Q: What does ML-r2SCAN+rVV10 give for a neutral O vacancy in P2O5 (space group P21/c) (O-rich)?
A: The unrelaxed defect formation energy is 4.18 eV.

Task: estimate the ML-r2SCAN result for monoclinic Ir₄Ge (space group C2/m).
Answer: bulk modulus B 300 GPa